Estimates for ideal, clean interfaces

compound & method & remark & interfacial work of separation [J/m2] \\
\hline
Fm-3m PtSn2(110) on Pnma Sb2S3(100) & ML-estimated r2SCAN+rVV10 & this method failed a lab check: work of separation & 0.38 \\
Cd(0001) in contact with Ta-terminated TaN(10$\bar{1}$1) (tungsten carbide type) & ML-estimated r2SCAN+rVV10 & this method has passed no lab check, and failed one on pairs that react & 2.43 \\
TiGe$_2$(010)/Ca$_2$ZnN$_2$(001) & ML-estimated r2SCAN+rVV10 & this method failed a lab check: work of separation & 0.94 \\
YH$_2$(111)/TaSb$_2$(10$\bar{1}$) & ML-estimated r2SCAN+rVV10 & - & 1.53 \\
Li(110)/ZnSe(110) & ML-estimated r2SCAN+rVV10 & this method failed a lab check: work of separation & 1.21 \\
TiN(001) in contact with orthorhombic perovskite-type CaSnO$_3$(001) & ML-estimated r2SCAN+rVV10 & this method failed a lab check: a work of adhesion's change between two substrates & 2.03 \\
P4/nmm ThOTe(001) on P-3m1 MgAl2C2(0001) & ML-estimated r2SCAN+rVV10 & - & 0.54 \\
Pt$_3$Ge(211)/ZrGe$_2$(021) & ML-estimated r2SCAN+rVV10 & - & 2.81 \\
KH(100)/SnO(001) & ML-estimated r2SCAN+rVV10 & - & 0.19 \\
P42/mnm ZnF2(110) on I4/mmm Rb2CaH4(001) & ML-estimated r2SCAN+rVV10 & - & 0.39 \\
Im-3m Li(100) on P-62m CaAgAs(10-10) & ML-estimated r2SCAN+rVV10 & this method failed a lab check: work of separation & 1.73 \\
Co$_2$MnGe(111)/InSe(0001) (P6$_3$/mmc) & ML-estimated r2SCAN+rVV10 & this method failed a lab check: work of separation & 1.34 \\
I4/mcm Mo5Si3(101) on Pnnm CrB4(001) & ML-estimated r2SCAN+rVV10 & - & 4.61 \\
Fm-3m Ir(110) on Fm-3m Ca(100) & ML-estimated r2SCAN+rVV10 & - & 3.65 \\
Co$_2$FeAl(100)/MgSe$_2$(100) & ML-estimated r2SCAN+rVV10 & this method failed a lab check: work of separation & 2.13 \\
TmAu(111)/BaCu$_2$Se$_2$(101) & ML-estimated r2SCAN+rVV10 & this method failed a lab check: work of separation & 2.04 \\
Cu$_2$SnTe$_3$(010)/YCo$_5$(0001) & ML-estimated r2SCAN+rVV10 & - & 1.83 \\
LaSb(100)/NaBr(100) & ML-estimated r2SCAN+rVV10 & this method failed a lab check: work of separation & 0.24 \\
Co$_2$MnAl(111)/YB$_4$(100) & ML-estimated r2SCAN+rVV10 & - & 3.87 \\
Ta(110) in contact with N-terminated TaN(10$\bar{1}$2) (tungsten carbide type) & ML-estimated r2SCAN+rVV10 & this method has passed no lab check, and failed one on pairs that react & 4.52 \\
F-43m YPtSb(110) on R-3c GaF3(01-12) & ML-estimated r2SCAN+rVV10 & - & 0.85 \\
Mo$_5$Ge$_3$(101)/Os(0001) & ML-estimated r2SCAN+rVV10 & - & 4.9 \\
PtGe$_2$(110)/RuAl(110) & ML-estimated r2SCAN+rVV10 & - & 3.08 \\
Pnma Co2Si(100) on P63/m Nb3Se4(10-10) & ML-estimated r2SCAN+rVV10 & - & 2.41 \\
Rh$_2$O$_3$(001)/LiCl(100) & ML-estimated r2SCAN+rVV10 & - & 0.8 \\
monoclinic HfZrO$_4$(001) [ferroelectric hafnia (100)]/BaGeF$_6$(10$\bar{1}$0) & ML-estimated r2SCAN+rVV10 & - & 0.59 \\
Ir$_3$Si(110)/CoGa(110) & ML-estimated r2SCAN+rVV10 & - & 4.44 \\
WB$_2$(10$\bar{1}$2)/YPt$_3$(100) & ML-estimated r2SCAN+rVV10 & - & 4.61 \\
Ru$_2$Si(001)/YSF(0001) & ML-estimated r2SCAN+rVV10 & this method failed a lab check: work of separation & 0.65 \\
TmMg(110)/cubic NbN(100) & ML-estimated r2SCAN+rVV10 & - & 2.72 \\
Cu$_3$Al(021)/NiB(010) & ML-estimated r2SCAN+rVV10 & - & 2.82 \\
Mo$_3$Ga(110)/GaGeTe(0001) & ML-estimated r2SCAN+rVV10 & this method failed a lab check: work of separation & 1.59 \\